Rough figures, taken from calculations and perturbed at random

approximate HSE06 gives Si vacancy in 4H-SiC (remark: v_Si can rearrange into a lower defect) a location of ε(-2/-3) above the valence band edge of 2.58 eV. approximate HSE06 predicts that the Ge_Al-Mg_Al complex in wurtzite AlN has an energy of the 0/-2 transition above the valence band top of 5.47 eV.